Surrogate-model predictions

crystal, functional, remark, work of separation per unit area [J/m^2]
C2/m NbAs2(20-1) on P21/c Ca3WO6(10-1), ML-estimated r²SCAN+rVV10, this method failed a lab check: work of separation, 1.07
Pnma Ni3B(001) on Im-3m Ta(110), ML-estimated r²SCAN+rVV10, -, 5.18
cubic TiC (100) on a cubic V3Si (100) substrate, ML-estimated r²SCAN+rVV10, -, 3.08
cubic LaS (100) on a monoclinic Pd7Se2 (001) substrate, ML-estimated r²SCAN+rVV10, -, 2.37
rhombohedral CaCN2 (01-12) on a tetragonal ZnGeP2 (100) substrate, ML-estimated r²SCAN+rVV10, -, 0.58
Fm-3m Co(111) on P-62m TaN(11-20), ML-estimated r²SCAN+rVV10, -, 2.95
FeB-type TiB (001) on an orthorhombic LaRh (010) substrate, ML-estimated r²SCAN+rVV10, -, 2.32
Fd-3m YNi2(110) on Pm-3m LiTl(110), ML-estimated r²SCAN+rVV10, -, 2.17